Machine-learning estimates for known or invented materials (not first-principles results).

## Ti7Mn3NbB6C2 (P4/mmm)
ML-r2SCAN results
site magnetic moment (max.): 2.04 μ_B

## Sr2Pd4ZnGa3 (P-4m2)
ML-r2SCAN results
R(650 nm): 71.0 %

## BaAgCeCl6 (P-31c)
ML-r²SCAN+rVV10 shifted to the HSE06 gap results
static refractive index n(0): 1.63

## LaAgTiO4 (P4/nmm)
ML-r2SCAN results
density-of-states mass of conduction electrons: 0.87 mₑ

## Zr2CoPdCu (P21/m)
ML-r2SCAN results
spin polarization of the current: 7 %

## Ca2Cd9O13 (P-1)
ML-r²SCAN+U results
sound velocity v_T (shear mode): 2.51 km/s

## BaNdGaO4 (P2_12_12_1), lithium interstitial, in the growth limit that most favours this defect
ML-r²SCAN with HSE06 band edges results
remark: further charges may be stable
E_f(q = +1, E_F = E_VBM): -1.75 eV

## Mn2Pd4Zn3 (P-3m1)
ML-r2SCAN results
R(650 nm): 58.6 %